Surrogate-model predictions

wurtzite GaN (P63mc), 1NN complex of an extra Cu atom between lattice sites with Sn substituting for Ga
functional: surrogate HSE06
binding energy (positive if they attract) (between neutral defects): 0.93 eV

rutile GeO2 (P42/mnm), Sc on the Ge site beside Ga replacing a Ge atom
functional: ML-HSE06
binding energy (positive if they attract) (Fermi level at the valence band's top): 0.68 eV

β-Ga2O3, nitrogen atom occupying an oxygen site paired with a chlorine atom at an interstitial site
functional: ML-HSE06
remark: shallow levels aren't counted
ε(-1/-2) − E_V: 4.12 eV

4H-SiC, Ru_i [+1]
functional: estimated r2SCAN
migration barrier: 2.29 eV

monoclinic ZrO2 (P21/c), C on Zr's site next to S on O's site
functional: ML-estimated HSE06
remark: shallow levels aren't counted
ε(+2/0) referenced to the valence band edge: 2.15 eV

AlAs (F-43m), Au migration by the interstitial mechanism, zinc-blende, charge +1
functional: ML-estimated HSE06
hopping barrier for long-range diffusion: 0.45 eV

monoclinic HfO2, nearest-neighbor pair of a Na atom at an interstitial site and a Hf atom at an interstitial site
functional: ML-estimated HSE06
binding energy (positive if they attract) (Hf_i(-1) + Na_i(+1) → Hf_i–Na_i(0)): 0.64 eV

diamond cubic Si, interstitial Li next to interstitial Li
functional: estimated HSE06
remark: shallow levels aren't counted
+2/0 level, VBM-referenced: 0.96 eV

bixbyite Y2O3, selenium on the oxygen site beside hafnium substituting for yttrium
functional: surrogate HSE06
remark: shallow levels aren't counted
transition level above valence band (+1/0): 4.95 eV

ZnS (F-43m), F_i carrying total charge +1, zinc-blende
functional: estimated HSE06
migration energy: 1.7 eV

wurtzite ZnO, Sb_Zn-Fe_i pair
functional: ML-predicted HSE06
remark: shallow levels aren't counted
+5/+4 level, VBM-referenced: 0.45 eV

HfSiO4 (I41/amd), single Mg atom replacing Hf immediately neighbouring Al on the Si sublattice
functional: ML-HSE06
association energy for Al_Si(-1) + Mg_Hf(-1) → Al_Si–Mg_Hf(-2): 0.09 eV

zinc-blende ZnTe, Cr interstitial adjacent to the S-on-Te substitution
functional: ML-estimated HSE06
binding energy in the neutral charge state: 0.28 eV

InGaZnO4 (P2/m), Ag occupying one Ga site and Hf occupying one In site on neighbouring sites, an ordered alloy
functional: ML-HSE06
binding energy (positive if they attract) (Fermi level at the valence band's top): -0.1 eV

Si2N2O (Cmc21), migration of interstitial Ta, orthorhombic, charge +1
functional: surrogate r2SCAN
migration barrier: 0.9 eV

zinc-blende GaSb (F-43m), substitutional Fe on the Ga sublattice paired with an extra, interstitial Mn atom
functional: ML-HSE06
E_B (neutral): 1.05 eV

rhombohedral LaAlO3, complex of boron on the aluminum site and substitutional niobium on the aluminum sublattice
functional: ML-HSE06
binding energy (attraction positive) for B_Al(0) + Nb_Al(+1) → B_Al–Nb_Al(+1): 0.25 eV

α-Al2O3, La substituting for Al beside a Be_Al substitution
functional: ML-HSE06
remark: shallow levels aren't counted
+1/0 ionization level above the VBM: 1.2 eV

A-La2O3, In_La-C_i complex
functional: ML-HSE06
remark: shallow levels aren't counted
distance of the -2/-4 level below the conduction band: 0.35 eV

C (Fd-3m), Ni_C bound to a nearest-neighbour C vacancy [-2], diamond-cubic
functional: estimated r2SCAN
migration barrier: 6.64 eV

SiGe, ordered as zinc blende (the real alloy is random), first-neighbour pair formed by one Pd atom in place of a host Si atom and Sn substituting for Ge
functional: surrogate HSE06
remark: shallow levels aren't counted
thermodynamic 0/-1 level above the valence band: 0.56 eV

rock-salt MgO, N_O-Te_O pair
functional: estimated HSE06
remark: shallow levels aren't counted
energy of the 0/-1 transition above the valence band top: 2.93 eV

cubic GaAs, N atom at an interstitial site beside F replacing an As atom
functional: estimated HSE06
fixed-charge binding energy for F_As(+1) + N_i(-1) → F_As–N_i(0): 1.96 eV

molybdenite (MoS2) (P63/mmc), complex of an extra Cr atom between lattice sites and F at a site normally held by S at nearest-neighbour separation
functional: estimated HSE06
complex binding energy for total charge +2: 0.32 eV